Machine-learning estimates, not calculations

ML-HSE06 gives a substitutional Se impurity at the P site adjacent to a vanadium interstitial in 3C-gallium monophosphide (remark: shallow levels aren't counted) a charge-state transition level (2+/+) referenced to the VBM of 1.2 eV.
ML-HSE06 predicts that the vacancy-C pair (V(O)–C(i)) in baddeleyite (zirconium oxide) (remark: shallow levels aren't counted) has a charge-state transition level (4+/2+) referenced to the VBM of 2.35 eV.
ML-estimated HSE06 gives the Re-vacancy pair (Re(Hf)–V(Zr)) in monoclinic ordered Hf0.5Zr0.5O2 (space group Pc) (ordered alloy) (remark: shallow levels aren't counted) a charge-state transition level (6-/7-) referenced to the VBM of 5.47 eV.
ML-estimated HSE06 predicts that the P-vacancy pair (P(O)–V(Al)) in θ-aluminium oxide (remark: shallow levels aren't counted) has a charge-state transition level (5+/4+) referenced to the VBM of 0.24 eV.
ML-HSE06 predicts that the Fe-Ti pair (Fe(B)–Ti(B)) in h-boron nitride (remark: shallow levels aren't counted) has a charge-state transition level (0/-) referenced to the VBM of 3.74 eV.
ML-estimated HSE06 gives Al on Ca's site next to interstitial H in CaF2 (space group Fm-3m) (remark: shallow levels aren't counted) a charge-state transition level (0/2-) referenced to the VBM of 9.39 eV.
ML-HSE06 predicts that a substitutional vanadium impurity at the Si site adjacent to a substitutional Zr impurity at the Si site in beta-carborundum (remark: shallow levels aren't counted) has a charge-state transition level (+/0) referenced to the VBM of 1.1 eV.
surrogate HSE06 gives the Re-Cu pair (Re(Hf)–Cu(i)) in monoclinic hafnium dioxide (remark: shallow levels aren't counted) a charge-state transition level (3+/2+) referenced to the VBM of 2.31 eV.
ML-predicted HSE06 predicts that the Ga-Sn pair (Ga(O)–Sn(Si)) in alpha-quartz silicon(IV) oxide (space group P3_221) (remark: shallow levels aren't counted) has a charge-state transition level (-/2-) referenced to the VBM of 7.66 eV.
ML-estimated HSE06 gives the In-Be pair (In(Y)–Be(i)) in cubic yttrium(III) oxide (remark: shallow levels aren't counted) a charge-state transition level (2+/0) referenced to the VBM of 4.26 eV.
ML-HSE06 gives the Zr-C pair (Zr(Zn)–C(i)) in zincite (zinc monoxide) (remark: shallow levels aren't counted) a charge-state transition level (4+/3+) referenced to the VBM of 0.21 eV.
estimated HSE06 predicts that the Mn-Mo pair (Mn(W)–Mo(W)) in 2H-tungsten(IV) selenide (space group P6_3/mmc) (remark: shallow levels aren't counted) has a charge-state transition level (+/0) referenced to the VBM of 0.5 eV.